Machine-learning estimates, not calculations

Q: What does estimated HSE06 give for one Mo atom in place of a host Hf atom as a nearest neighbour of Sr at a site normally held by Hf in HfO2 (Pca21) (remark: shallow levels aren't counted)?
A: The ε(+2/0) referenced to the valence band edge is 0.84 eV.